Estimated by a model fitted to DFT

According to ML-predicted r2SCAN+rVV10, the BN(0001) (P6<sub>3</sub>/mmc)/KLaO<sub>2</sub>(0001) (R-3m) interface has a work of separation W<sub>sep</sub> of 0.2 J/m².
According to ML-predicted r2SCAN+rVV10, the ZrO<sub>2</sub>(001) (P4<sub>2</sub>/nmc)/ZnGa<sub>2</sub>S<sub>4</sub>(100) (I-4) interface has a work of separation W<sub>sep</sub> of 1.1 J/m².
According to ML-predicted r2SCAN+rVV10, the TiAlN<sub>2</sub>(001) (P4/mmm) [rock salt (100)]/AgInO<sub>2</sub>(01-12) (R-3m) interface (remark: this method failed a lab check: work of separation) has a work of separation W<sub>sep</sub> of 1.9 J/m².
At the ML-predicted r2SCAN+rVV10 level, Pnma Ca3SiO(100) on P42/mnm MnF2(100) shows a work of separation W<sub>sep</sub> of 1.7 J/m².
According to ML-predicted r2SCAN+rVV10, the VP(10-10) (P6<sub>3</sub>/mmc)/YSi<sub>2</sub>(001) (I4<sub>1</sub>/amd) interface has a work of separation W<sub>sep</sub> of 2 J/m².
At the ML-predicted r2SCAN+rVV10 level, the YRh<sub>2</sub>(100) (Fd-3m)/Mg(10-10) (P6<sub>3</sub>/mmc) interface shows a work of separation W<sub>sep</sub> of 2.8 J/m².
According to ML-predicted r2SCAN+rVV10, Pm-3m MgAu(100) on Cmcm HfGe2(021) has a work of separation W<sub>sep</sub> of 1.9 J/m².
At the ML-predicted r2SCAN+rVV10 level, the Cu<sub>2</sub>O(110) (Pn-3m)/PbClF(001) (P4/nmm) interface shows a work of separation W<sub>sep</sub> of 0.7 J/m².
At the ML-predicted r2SCAN+rVV10 level, the CdP<sub>2</sub>(100) (Pna2<sub>1</sub>)/Lu<sub>2</sub>WO<sub>6</sub>(100) (P2/c) interface shows a work of separation W<sub>sep</sub> of 0.9 J/m².
At the ML-predicted r2SCAN+rVV10 level, the ScPd<sub>3</sub>(110) (Pm-3m)/YSF(10-10) (P6<sub>3</sub>/mmc) interface (remark: this method failed a lab check: work of separation) shows a work of separation W<sub>sep</sub> of 1.2 J/m².
At the ML-predicted r2SCAN+rVV10 level, the Y<sub>2</sub>BiO<sub>2</sub>(101) (I4/mmm)/ZrO<sub>2</sub>(100) (Pca2<sub>1</sub>) interface (remark: this method failed a lab check: work of separation) shows a work of separation W<sub>sep</sub> of 1.8 J/m².
According to ML-predicted r2SCAN+rVV10, the NdZn(111) (Pm-3m)/Ni<sub>3</sub>C(01-12) (R-3c) interface has a work of separation W<sub>sep</sub> of 3.7 J/m².
At the ML-predicted r2SCAN+rVV10 level, the ScPt(110) (Pm-3m)/La<sub>2</sub>TiO<sub>5</sub>(100) (Pnma) interface (remark: this method failed a lab check: work of separation) shows a work of separation W<sub>sep</sub> of 1.8 J/m².
According to ML-predicted r2SCAN+rVV10, the ZrSi<sub>2</sub>(001) (Cmcm)/MoGe<sub>2</sub>(001) (Pnma) interface has a work of separation W<sub>sep</sub> of 3 J/m².
According to ML-predicted r2SCAN+rVV10, the ZrRh<sub>3</sub>(111) (Pm-3m)/PaAs<sub>2</sub>(001) (P4/nmm) interface has a work of separation W<sub>sep</sub> of 3.2 J/m².
At the ML-predicted r2SCAN+rVV10 level, the PdCu<sub>3</sub>(100) (Pm-3m)/V<sub>3</sub>Si(100) (Pm-3n) interface shows a work of separation W<sub>sep</sub> of 3.8 J/m².
According to ML-predicted r2SCAN+rVV10, the Co<sub>2</sub>B(101) (I4/mcm)/CaNb<sub>2</sub>O<sub>4</sub>(011) (Pbcm) interface (remark: this method failed a lab check: work of separation) has a work of separation W<sub>sep</sub> of 2.7 J/m².
At the ML-predicted r2SCAN+rVV10 level, the V<sub>8</sub>N(110) (P4<sub>2</sub>/mnm)/GaSb(110) (F-43m) interface (remark: this method failed a lab check: work of separation) shows a work of separation W<sub>sep</sub> of 2.8 J/m².
At the ML-predicted r2SCAN+rVV10 level, P-62m Pt2Ge(10-10) on I222 Ag2BaSnS4(001) (remark: this method failed a lab check: work of separation) shows a work of separation W<sub>sep</sub> of 1.2 J/m².
According to ML-predicted r2SCAN+rVV10, the ScAl<sub>3</sub>(100) (Pm-3m)/Au(100) (Fm-3m) interface has a work of separation W<sub>sep</sub> of 3.5 J/m².
According to ML-predicted r2SCAN+rVV10, the AgCuS(110) (Cmcm)/Sm<sub>2</sub>O<sub>2</sub>Se(01-11) (P-3m1) interface has a work of separation W<sub>sep</sub> of 0.6 J/m².
At the ML-predicted r2SCAN+rVV10 level, the ScAl<sub>3</sub>(100) (Pm-3m)/TaN(10-10) (P-6m2) interface shows a work of separation W<sub>sep</sub> of 3 J/m².
At the ML-predicted r2SCAN+rVV10 level, Ca(111) in contact with ZrO2-terminated BaZrO<sub>3</sub>(001) (remark: this method failed a lab check: a work of adhesion's change between two substrates) shows a work of separation W<sub>sep</sub> of 1.2 J/m².
At the ML-predicted r2SCAN+rVV10 level, Pb(001) on CaTiO3(100) (orthorhombic perovskite structure) (remark: this method failed a lab check: a work of adhesion's change between two substrates) shows a work of separation W<sub>sep</sub> of 0.4 J/m².
According to ML-predicted r2SCAN+rVV10, La(111) in contact with O-terminated PdCoO<sub>2</sub>(0001) (remark: this method has passed no lab check, and failed one on pairs that react) has a work of separation W<sub>sep</sub> of 5.2 J/m².
According to ML-predicted r2SCAN+rVV10, the Pb<sub>2</sub>OClF(010) (Cmme)/Ba<sub>2</sub>ZnO<sub>3</sub>(001) (C2/c) interface has a work of separation W<sub>sep</sub> of 0.7 J/m².
At the ML-predicted r2SCAN+rVV10 level, P63/mmc Be(0001) on Fm-3m NiO(100) (remark: this method failed a lab check: work of separation) shows a work of separation W<sub>sep</sub> of 1.3 J/m².
According to ML-predicted r2SCAN+rVV10, the NbAs(001) (I4<sub>1</sub>md)/BaTe<sub>2</sub>(112) (I4/mcm) interface (remark: this method failed a lab check: work of separation) has a work of separation W<sub>sep</sub> of 2.6 J/m².
According to ML-predicted r2SCAN+rVV10, the TiN(100) (Fm-3m)/CaZn<sub>2</sub>As<sub>2</sub>(0001) (P-3m1) interface (remark: this method failed a lab check: work of separation) has a work of separation W<sub>sep</sub> of 0.9 J/m².
According to ML-predicted r2SCAN+rVV10, the NiAs(10-10) (P6<sub>3</sub>/mmc)/HfO<sub>2</sub>(100) (P4<sub>2</sub>/nmc) interface (remark: this method failed a lab check: work of separation) has a work of separation W<sub>sep</sub> of 0.9 J/m².
According to ML-predicted r2SCAN+rVV10, the Au(100) (Fm-3m)/ScAl<sub>3</sub>N<sub>4</sub>(010) (Cm) [wurtzite (11-20)] interface (remark: this method failed a lab check: work of separation) has a work of separation W<sub>sep</sub> of 1.5 J/m².
According to ML-predicted r2SCAN+rVV10, the Sr<sub>2</sub>Ru<sub>3</sub>O<sub>10</sub>(10-1) (C2/m)/BaMoO<sub>3</sub>(100) (Pm-3m) interface has a work of separation W<sub>sep</sub> of 3 J/m².